Compound & Symmetry & Theory & Result \\
\hline
NaY$_{5}$W$_{12}$O$_{32}$ & Pm, monoclinic & ML-r2SCAN & CBM effective mass 7 m0 \\
Rb$_{3}$ScU$_{2}$S$_{6}$ & C2/m, monoclinic & ML-r²SCAN+rVV10, from the Fermi surface & mean free-carrier plasma frequency ω$_{pl}$ 0.6 eV \\